{"formula": "Co10Ga5Zr4Pr6", "sg": "Immm", "xc": "ML-DFT-r2SCAN", "interband ε2 (0.75 eV)": 45.7}